According to ML-HSE, AlGaSr₂O₅ in Fmmm, #69 has an estimated bandgap of 4.31 eV.